Predictions of a model fitted to DFT (not simulated directly)

* interface between Pt(111) and B-terminated Ta2B(001): ML-r²SCAN+rVV10 (remark: this method failed a lab check) ideal work of separation 5.05 J m-2